* monoclinic molybdenum dioxide (010) deposited on Ca₄P₂O (001): ML-r2SCAN+rVV10 (remark: this method failed a lab check) W_sep 1.1 J m-2
* double perovskite strontium yttrium tantalate, La atom occupying a Sr lattice site (La_Sr), growth conditions most conducive to defect formation: ML-r2SCAN with HSE06 band edges (remark: further charges may be stable) energy of defect formation with the Fermi level at the gap centre -1.5 eV